Surrogate-model predictions for possibly hypothetical materials

compound  functional  estimated first layer's gap [eV]
InAs0.75P0.0625Sb0.1875/Zn0.75Cd0.25Te, (110) orientation, at the in-plane lattice constant of GaSb  ML-HSE06+SOC  0.139